ML-r2SCAN with HSE06 band edges gives the point defect Vac_Tl in Ga₃TlN₄ (No. 6) (in the growth that favours it most) (remark: further charges may be stable) a formation energy (E_F = E_g/2) of 4.67 eV. ML-r2SCAN with HSE06 band edges gives the point defect Ca_Al in ZnAl₂O₄ (No. 227) (in the growth that favours it most) (remark: further charges may be stable) a formation energy (E_F = E_g/2) of 1.95 eV. an ML model of the study of a defect (r2SCAN, against HSE06's band edges) predicts that the point defect Ti_Pr in YPr₅N₆ (No. 12) (remark: further charges may be stable) has a defect formation energy E_f (E_F at midgap, most favorable chemical potentials) of 0.41 eV. ML-r2SCAN with HSE06 band edges predicts that O vacancy in Sb5O7I (P-62c) (in the growth that favours it most) (remark: further charges may be stable) has a formation energy (E_F = E_g/2) of 1.14 eV.